Output of a DFT surrogate for known or invented materials:

formula & space group & theory & R_min at the reflectivity dip [%] \\
\hline
Au3Ca2F6 & P-62m & ML-r²SCAN & 10.3 \\
La3Y6Al3RuPt6Rh2 & I-4m2 & ML-r²SCAN & 42.8 \\
LuPd2Se3 & P21/m & ML-r2SCAN+rVV10 & 26.8 \\
Al6NiPd & P4/mmm & ML-r²SCAN & 60.1 \\
In7V6Mg3Sr3Rb2 & I-4m2 & ML-r²SCAN & 44.7 \\
Zn6Pt5Ag & Cmmm & ML-r²SCAN & 44.9 \\
Tl7Bi5 & Cm & ML-r2SCAN+rVV10 & 64.7 \\
RhTi2Si2 & P4/mbm & ML-r²SCAN & 47.3 \\
PdSrP & P31m & ML-r²SCAN & 34.6 \\
ZnErCa2Te4 & P2/m & ML-r²SCAN & 19.2 \\
Al13Mg3 & P4/mcc & ML-r²SCAN & 81.0 \\
La4CGa3 & P4/mmm & ML-r²SCAN & 54.5 \\